Please note that all values here are machine-learned estimates of the indicated method's results, not actual calculations or measurements. Some random noise has been added.

We consider Sb(0001)/FeB-type TiSi(210) with 8.2 atoms/nm² of B between film and substrate (remark: this method has passed no lab check, and failed one on pairs that react), for which the ML-predicted r2SCAN+rVV10 work of separation is 0.8 J/m2.
What does ML-predicted r2SCAN+rVV10 give for the film-substrate work of separation (including relaxation, with the impurity remaining on the surface where it is more stable) of Na(110) on B-ended aluminium diboride-type TiB2(0001) with 12.6 B atoms per square nanometre trapped beneath the film (remark: this method has passed no lab check, and failed one on pairs that react)? 1.5 J/m².
The work of separation (relaxed, with the impurity staying on whichever surface gives the lower energy) that ML-predicted r2SCAN+rVV10 assigns to Ir(001) on RuO2(110) (rutile structure) with 10.2 Ti atoms per square nanometre trapped beneath the film (remark: this method has passed no lab check, and failed one on pairs that react) is 4.6 J/m².
Turning to Sn(100) on SrO(110) (rock salt structure) with Si at an areal density of 8.9 nm^-2 between them (remark: this method failed a lab check: a work of adhesion's change between two substrates), the ML-predicted r2SCAN+rVV10 work of adhesion (energy per area to part the interface into relaxed surfaces, leaving the impurity where the energy is lower) amounts to 0.8 J/m2.
